AlHfOxNy glass (Al:Hf = 63:37, O:N = 50:50) by ML-r²SCAN with HSE06's shift (remark: a learned potential made the glass; this method failed a lab check) → estimated Tauc gap energy E_T 3.8 eV
AgScSe2 (P-3m1, No. 164), arsenic atom occupying a selenium lattice site by ML-hybrid DFT (HSE06) (remark: further charges may be stable) → (0/−) thermodynamic transition level above the valence band edge 0.1 eV
Sc2O2Te (I4/mmm, No. 139) by ML-r²SCAN+U and HSE06 → static k value 35
P20Te61Zn19 glass by ML-r²SCAN with HSE06's shift (remark: a learned potential made the glass; this method failed a lab check) → estimated Tauc gap energy E_T 0.7 eV
TmAu(110)/trigonal La2O3(0001) stack, lattice match 2 by ML-r²SCAN+rVV10 (remark: this method failed a lab check) → W_sep 1.6 J/m^2
Ba3TiMo2O9 (C2, No. 5) by ML-r²SCAN+U → B_0 170 GPa
CsBa2Au3 (Cmcm, No. 63) by ML-DFT (r2SCAN) → ΔH_f -0.6 eV atom⁻¹
(10-11)-oriented LiCu2S2 surface (P-3m1, No. 164) by ML-DFT (r2SCAN) → surface energy γ 0.4 J/m^2
amorphous W50B24Zn20Al6 oxide by ML-r²SCAN+rVV10 (remark: a learned potential made the glass) → ΔE_form -2.3 eV atom⁻¹
magnesium thioaluminate (R-3m, No. 166), antisite magnesium on the aluminum sublattice, growth conditions most conducive to defect formation by ML-r²SCAN+rVV10 with HSE06 band edges (remark: further charges may be stable) → formation energy (E_F = E_g/2) -0.2 eV
Ge25Se66Te9 glass by ML-r²SCAN+rVV10 (remark: a learned potential made the glass) → Young's modulus E 14 GPa
amorphous Ag21Pb61S18 by ML-r²SCAN+rVV10 (remark: a learned potential made the glass) → mass density 8.4 g/cm^3
NbAs2(10-1)/Au(111) stack, lattice match 2 by ML-r²SCAN+rVV10 (remark: this method failed a lab check) → W_sep 1.5 J/m^2
SiC2N4(110)/hexagonal GaN(10-10) junction by ML-r²SCAN+rVV10 with HSE06 band edges → valence-band edge of SiC2N4 above that of GaN -0.7 eV
(100)-oriented Cu2SiTe2S surface (Cmc2_1, No. 36) by ML-DFT (r2SCAN) → ionisation energy 4.7 eV
Zr4Tl4C3 (R-3m, No. 166) by ML-DFT (r2SCAN) → unscreened plasma frequency 4.1 eV